# Approximate values from a learned model for materials that may not exist (not calculations)

| crystal | method | remark | work of interfacial separation [J/m2] |
|---|---|---|---|
| film of MgB9N (0001) on CaO (100) | ML-r2SCAN+rVV10 | this method failed a lab check | 1.11 |
| film of GeS (001) on TeO2 (110) | ML-r2SCAN+rVV10 | this method failed a lab check | 0.40 |
| film of Cu3Al (100) on K2PdCl6 (100) | ML-r2SCAN+rVV10 | this method failed a lab check | 0.51 |
| film of β-W (100) on HfB12 (100) | ML-r2SCAN+rVV10 | this method failed a lab check | 5.40 |
| film of SnO (001) on Sr2Si (100) | ML-r2SCAN+rVV10 | this method failed a lab check | 0.50 |
| Fm-3m MnS(100) on R-3m Ba3V2O8(01-12) | ML-r2SCAN+rVV10 | this method failed a lab check | 0.74 |
| film of LuNbO4 (110) on Bi2O2Se (112) | ML-r2SCAN+rVV10 | this method failed a lab check | 1.15 |
| film of CdF2 (111) on HfN (100), lattice match 2 | ML-r2SCAN+rVV10 | this method failed a lab check | 2.34 |
| I41/a BaWO4(001) on I4/mcm CuAl2(211) | ML-r2SCAN+rVV10 | this method failed a lab check | 0.96 |
| film of Li3TaO4 (001) on Pd (111) | ML-r2SCAN+rVV10 | this method failed a lab check | 1.35 |
| film of TiAl (101) on SnO2 (100) | ML-r2SCAN+rVV10 | this method failed a lab check | 4.39 |
| I41/amd ZrSiO4(110) on Cmc21 Al4CO4(010) | ML-r2SCAN+rVV10 | this method failed a lab check | 1.26 |
| film of ZrN (100) on TiSi (001), lattice match 2 | ML-r2SCAN+rVV10 | this method failed a lab check | 2.03 |
| film of BaSi2O5 (100) on Tl2O (0001) | ML-r2SCAN+rVV10 | this method failed a lab check | 0.25 |
| P63/mmc Zr2N2S(0001) on Fm-3m Mg2Sn(111) | ML-r2SCAN+rVV10 | this method failed a lab check | 0.83 |
| R-3m As(0001) on R-3c Al2O3(0001) | ML-r2SCAN+rVV10 | this method failed a lab check | 0.51 |
| film of trigonal La2O3 (01-11) on CdZnTe2 (100) [zincblende (110)] | ML-r2SCAN+rVV10 | this method failed a lab check | 0.55 |
| Pm-3m YPd3(100) on P63/mmc Zr(0001) | ML-r2SCAN+rVV10 | this method failed a lab check | 4.55 |
| film of MoSi2 (110) on YB4 (100) | ML-r2SCAN+rVV10 | this method failed a lab check | 2.36 |
| film of BaZnOS (010) on orthorhombic BiVO4 (001) | ML-r2SCAN+rVV10 | this method failed a lab check | 0.66 |
| film of Zr2Si (101) on TmN (100) | ML-r2SCAN+rVV10 | this method failed a lab check | 1.81 |
| Fm-3m Al(100) on Cmcm YGe(111) | ML-r2SCAN+rVV10 | this method failed a lab check | 1.81 |
| P4/mmm MnAl(001) on Fm-3m Cu(111), fit 4 | ML-r2SCAN+rVV10 | this method failed a lab check | 3.26 |
| Fm-3m BaO(100) on F-43m BAs(110) | ML-r2SCAN+rVV10 | this method failed a lab check | 0.40 |